# Estimates from a network trained on simulations for real and hypothetical materials

Calculations on ScMg2Zn3 [Pm, #6] with ML-r²SCAN yield a plasma frequency of 4.60 eV.